{"compound": "ZrCuTeAs2 (130) surface", "space_group": "Cmcm", "method": "ML-RPBE", "E_ads of OOH (RPBE) [eV]": 2.98}
{"compound": "FeRh4LaIn2", "space_group": "P4/mmm", "system": "La_Fe + Fe_La antisite pair, charge: 0", "method": "ML-r2SCAN", "total energy change on exchanging the positions of two nearby atoms [eV]": 1.42}